Estimated by a model fitted to DFT

{"compound": "Fm-3m Ag(100) on an I4/mmm Pt2Si(100) substrate", "method": "estimated r²SCAN+rVV10", "work of separation W_sep [J m⁻²]": 2.48}
{"compound": "I4/mcm Ni2B(101) on P3121 Se(10-10)", "method": "estimated r²SCAN+rVV10", "remark": "this method failed a lab check: work of separation", "work of separation W_sep [J m⁻²]": 2.19}